Surrogate-model predictions

crystal, symmetry, case, method, binding energy (positive if they attract) (between neutral defects) [eV]
InGaZnO4, P2/m, "Mn on Zn's site next to interstitial F, an ordered alloy", surrogate HSE06, 1.09